Bi5Sc3O12 (P6_3, no. 173) by ML-r²SCAN => maximum longitudinal piezoelectric strain coefficient 17.2 pC/N
Ti4Mo2Se9O3 (C222, no. 21) by ML-r2SCAN+rVV10 and r2SCAN => maximum longitudinal piezoelectric strain coefficient 2.0 pC/N
Ca4BiPO (I4mm, no. 107) by ML-r²SCAN => maximum longitudinal piezoelectric strain coefficient 6.9 pC/N
Ra3LaNi2W2O12 (P2, no. 3) by ML-r2SCAN+U and HSE06 => maximum longitudinal piezoelectric strain coefficient 2.1 pC/N
Mg3Al2Se6 (R3, no. 146) by ML-r2SCAN+rVV10 and r2SCAN => maximum longitudinal piezoelectric strain coefficient 5.9 pC/N
Ag2CdSnSe2S2 (Fmm2, no. 42) by ML-r2SCAN+rVV10 and r2SCAN => maximum longitudinal piezoelectric strain coefficient 8.6 pC/N
FeV(As2O7)2 (P1, no. 1) by ML-r2SCAN+U and HSE06 => maximum longitudinal piezoelectric strain coefficient 5.2 pC/N
CaTiO3 (R3m, no. 160) by ML-r²SCAN => maximum longitudinal piezoelectric strain coefficient 70.2 pC/N
WSF4 (I4) by ML-r2SCAN+rVV10 and r2SCAN => maximum longitudinal piezoelectric strain coefficient 13.2 pC/N
Mg6Sc2Ag3BiTe12 (Fmm2, no. 42) by ML-r²SCAN => maximum longitudinal piezoelectric strain coefficient 7.9 pC/N
Br2OF5 (P1, no. 1) by ML-r2SCAN+U and HSE06 => maximum longitudinal piezoelectric strain coefficient 18.4 pC/N
Tm3ScB4Te3S9 (R3m, no. 160) by ML-r2SCAN+rVV10 and r2SCAN => maximum longitudinal piezoelectric strain coefficient 2.9 pC/N
SrAl4S7 (Pmn2_1, no. 31) by ML-r²SCAN => maximum longitudinal piezoelectric strain coefficient 7.8 pC/N
Li2GaVTe4 (I-42m, no. 121) by ML-r2SCAN+rVV10 and r2SCAN => maximum longitudinal piezoelectric strain coefficient 3.2 pC/N
Be2Ge2AsP3 (C2, no. 5) by ML-r²SCAN => maximum longitudinal piezoelectric strain coefficient 1.1 pC/N
AgAlTeS (Cc) by ML-r²SCAN => maximum longitudinal piezoelectric strain coefficient 5.0 pC/N